Surrogate-model predictions

{"formula": "cubic TiIr3(110)/B2 ErMg(100) interface", "xc": "estimated r2SCAN+rVV10", "work of interfacial separation [J/m^2]": 4.81}
{"formula": "Cu3Au(111)/TiSi-terminated Ti5Si3(10−11)", "xc": "estimated r2SCAN+rVV10", "remark": "this method has passed no lab check, and failed one on pairs that react", "work of separation (WoS) [J/m^2]": 3.15}
{"formula": "hexagonal LiPd(0001)/cementite-type Cr3C(010) interface", "xc": "estimated r2SCAN+rVV10", "work of interfacial separation [J/m^2]": 4.27}
{"formula": "hexagonal Tm(0001)/hexagonal Sr(0001) interface", "xc": "estimated r2SCAN+rVV10", "work of interfacial separation [J/m^2]": 1.5}
{"formula": "cubic TiIr3(100)/perovskite CaSnO3(010) interface", "xc": "estimated r2SCAN+rVV10", "remark": "this method failed a lab check: work of separation", "work of interfacial separation [J/m^2]": 3.76}
{"formula": "Re(0001)/NbC(110)", "xc": "estimated r2SCAN+rVV10", "remark": "this method has passed no lab check, and failed one on pairs that react", "work of separation (WoS) [J/m^2]": 5.27}
{"formula": "rhombohedral Ti8C5(01-12)/cubic KMgF3(100) interface", "xc": "estimated r2SCAN+rVV10", "remark": "this method failed a lab check: work of separation", "work of interfacial separation [J/m^2]": 0.68}
{"formula": "cubic AlP(110)/rhombohedral NaHoS2(10-14) interface", "xc": "estimated r2SCAN+rVV10", "work of interfacial separation [J/m^2]": 0.84}
{"formula": "body-centered tetragonal In(101)/orthorhombic CoB(001) interface", "xc": "estimated r2SCAN+rVV10", "work of interfacial separation [J/m^2]": 2.62}
{"formula": "hexagonal LaSeF(10-12)/cubic PbS(111) interface", "xc": "estimated r2SCAN+rVV10", "work of interfacial separation [J/m^2]": 0.77}
{"formula": "tetragonal Ta2B(001)/fcc Au(100) interface", "xc": "estimated r2SCAN+rVV10", "work of interfacial separation [J/m^2]": 4.44}
{"formula": "Im-3m Fe(100) on Fd-3m Si(100)", "xc": "estimated r2SCAN+rVV10", "remark": "this method failed a lab check: work of separation", "work of interfacial separation [J/m^2]": 4.07}
{"formula": "P63/mcm Sc5Si3(10-10) on Pm-3m ScPt(110)", "xc": "estimated r2SCAN+rVV10", "work of interfacial separation [J/m^2]": 2.87}
{"formula": "tetragonal Ta2Si(211)/fcc Au(111) interface", "xc": "estimated r2SCAN+rVV10", "work of interfacial separation [J/m^2]": 3.31}
{"formula": "orthorhombic TiSi(210)/cubic RuGe(100) interface", "xc": "estimated r2SCAN+rVV10", "remark": "this method failed a lab check: work of separation", "work of interfacial separation [J/m^2]": 3.4}
{"formula": "marcasite-type NiSb2(010)/cubic TiRu(110) interface", "xc": "estimated r2SCAN+rVV10", "work of interfacial separation [J/m^2]": 2.59}
{"formula": "P63/m Ti3Se4(10-10) on P63/mmc V2GaC(0001)", "xc": "estimated r2SCAN+rVV10", "work of interfacial separation [J/m^2]": 2.66}
{"formula": "Cu(001)/B-terminated MgB2(0001)", "xc": "estimated r2SCAN+rVV10", "remark": "this method has passed no lab check, and failed one on pairs that react", "work of separation (WoS) [J/m^2]": 4.16}
{"formula": "Fd-3m LaPt2(100) on Fm-3m Cu(110)", "xc": "estimated r2SCAN+rVV10", "work of interfacial separation [J/m^2]": 2.73}
{"formula": "Hf(0001)/rutile-type SiO2(100)", "xc": "estimated r2SCAN+rVV10", "remark": "this method failed a lab check: a work of adhesion's change between two substrates", "work of separation (WoS) [J/m^2]": 1.41}
{"formula": "P63/mmc Ti2GaN(0001) on Fd-3m LaRh2(100)", "xc": "estimated r2SCAN+rVV10", "work of interfacial separation [J/m^2]": 4.06}
{"formula": "P-3m1 CaMg2Sb2(10-11) on P63mc GaN(10-10)", "xc": "estimated r2SCAN+rVV10", "work of interfacial separation [J/m^2]": 1.08}
{"formula": "hexagonal TlInS2(0001)/PbFCl-type CaHBr(001) interface", "xc": "estimated r2SCAN+rVV10", "work of interfacial separation [J/m^2]": 0.16}
{"formula": "I4/mmm Bi2O2Se(101) on I4/mmm Dy2O2Te(101)", "xc": "estimated r2SCAN+rVV10", "work of interfacial separation [J/m^2]": 1.48}